Surrogate-model predictions

ML-r²SCAN+rVV10 gives CoPt(001) with a HoHg(100) overlayer a work of interfacial separation of 4.3 J m-2. ML-r²SCAN+rVV10 gives Sb2Te(0001) with a HfIr3(110) overlayer a work of interfacial separation of 3.1 J m-2. ML-r²SCAN+rVV10 gives F-43m BeS(111)A on R-3m Bi2Se3(0001) a work of interfacial separation of 0.3 J m-2. ML-r²SCAN+rVV10 predicts that AlAs(100) with an YPd3(100) overlayer (remark: this method failed a lab check: work of separation) has a work of interfacial separation of 3 J m-2. ML-r²SCAN+rVV10 predicts that Ba4Ta2O9(0001) with a Ta2AlC(0001) overlayer (remark: this method failed a lab check: work of separation) has a work of interfacial separation of 0.7 J m-2. ML-r²SCAN+rVV10 predicts that Fm-3m ErAs(100) on P42/mnm IrO2(100) has a work of interfacial separation of 2.5 J m-2. ML-r²SCAN+rVV10 gives LiC(101) with a Te3SeO8(001) overlayer a work of interfacial separation of 0.4 J m-2. ML-r²SCAN+rVV10 predicts that Fm-3m TaN(100) on Fm-3m CsH(110) (remark: this method failed a lab check: work of separation) has a work of interfacial separation of 0.4 J m-2. ML-r²SCAN+rVV10 predicts that KAgO(101) with a Nd(0001) overlayer (remark: this method failed a lab check: work of separation) has a work of interfacial separation of 1 J m-2. ML-r²SCAN+rVV10 gives BaAg5(0001) with a Pd3Sn(111) overlayer a work of interfacial separation of 2.3 J m-2. ML-r²SCAN+rVV10 predicts that RbCaF3(100) with an As(0001) overlayer (remark: this method failed a lab check: work of separation) has a work of interfacial separation of 0.3 J m-2. ML-r²SCAN+rVV10 gives Co2FeAl(100) with a Pt(111) overlayer a work of interfacial separation of 4.9 J m-2. ML-r²SCAN+rVV10 predicts that Fm-3m Pb(100) on P63/mmc BaNiO3(11-20) (remark: this method failed a lab check: work of separation) has a work of interfacial separation of 1 J m-2. ML-r²SCAN+rVV10 predicts that As2Te3(001) with a NbAu2(10-10) overlayer (remark: this method failed a lab check: work of separation) has a work of interfacial separation of 2.9 J m-2. ML-r²SCAN+rVV10 gives a Hf(0001)/N-terminated Ta2N(0001) stack (remark: this method has passed no lab check, and failed one on pairs that react) a work of separation (WoS) of 5.4 J m-2. ML-r²SCAN+rVV10 predicts that an Y(0001)/Ta2O5(111) stack (remark: this method failed a lab check: a work of adhesion's change between two substrates) has a work of separation (WoS) of 2.7 J m-2. ML-r²SCAN+rVV10 predicts that a Cr(110)/HfGeO4(001) stack (remark: this method failed a lab check: a work of adhesion's change between two substrates) has a work of separation (WoS) of 2.5 J m-2. ML-r²SCAN+rVV10 gives a Ca(111)/HfSi(111) stack (remark: this method has passed no lab check, and failed one on pairs that react) a work of separation (WoS) of 1.9 J m-2. ML-r²SCAN+rVV10 predicts that YPtSb(100) with a TmIn3(100) overlayer (remark: this method failed a lab check: work of separation) has a work of interfacial separation of 2.2 J m-2. ML-r²SCAN+rVV10 gives Mo2N(001) with a CuAl(001) overlayer a work of interfacial separation of 2.8 J m-2. ML-r²SCAN+rVV10 predicts that CuAlSe2(110) with a Sr2ZnN2(001) overlayer has a work of interfacial separation of 0.9 J m-2. ML-r²SCAN+rVV10 gives CaZrO3(100) with a ScSe(100) overlayer (remark: this method failed a lab check: work of separation) a work of interfacial separation of 1 J m-2. ML-r²SCAN+rVV10 predicts that SrMoO4(001) with a Ni3Sn4(100) overlayer (remark: this method failed a lab check: work of separation) has a work of interfacial separation of 0.8 J m-2. ML-r²SCAN+rVV10 predicts that KO(110) with a RbF(100) overlayer has a work of interfacial separation of 0.3 J m-2.